monoclinic Au4GaSn in #12, (001)-oriented surface by ML-r²SCAN => specific surface energy 0.61 J m⁻²
cubic Ba3Al7Si16 in #218 by ML-r²SCAN => modulus of rigidity (G) 42.9 GPa
trigonal CaLuIr3ClO8 in #149 by ML-r2SCANh (remark: without LO-TO splitting) => top zone-centre optical mode 682 cm^-1
orthorhombic Ga2Al4O8(O2) in #58 by ML-r2SCAN+rVV10 => effective mass of electrons 1.07 m_0
tetragonal Hf2TiN4 in #122 by ML-PBE0 => predicted band gap 2.10 eV
Hf2InMn in P21/c, (100) surface by ML-r²SCAN => specific surface energy 1.41 J m⁻²
monoclinic Ba2Na4Ti2V2Se13 in #12 by ML-r2SCAN+rVV10 => predicted band gap 0.60 eV
Bi3GaSe6 in R3m, neutral Se vacancy, Se-rich by ML-HSE06+D3 => defect formation enthalpy ΔHf 1.57 eV
interface between YAu and Cd2SeTe (001) by ML-r²SCAN => interfacial energy -0.93 J m⁻²
amorphous Al71Mo22Si7 oxide by ML-r2SCAN with HSE06's shift (remark: a learned potential made the glass; this method failed a lab check) => predicted Tauc gap 4.05 eV
rhombohedral La6RuRh in #148 by ML-r²SCAN => predicted band gap 0.00 eV
HfSiS contact to 1L-HfS2 by ML-r2SCAN+rVV10 => rigid work of separation 0.26 J m⁻²